Crystal	Method	Remark	Result
amorphous Ta64Zr19Er14Si3 oxide	ML-r²SCAN+rVV10	a learned potential made the glass	Young's modulus 101 GPa
InGaSb₂(001) [zincblende (100)]/RbLaO₂(101̄4) junction	ML-r²SCAN+rVV10 with HSE06 band edges	-	valence offset (film less substrate) 2.75 eV